Estimated by a model fitted to DFT

estimated r2SCAN+rVV10 predicts that P42/nmc ZrO2(001) on Pna21 CdP2(010) has a work of separation of 0.6 J/m². estimated r2SCAN+rVV10 predicts that the iridium(001)/β-YF3-structured yttrium fluoride (010) interface (remark: this method failed a lab check: a work of adhesion's change between two substrates) has a work of separation of 0.5 J/m².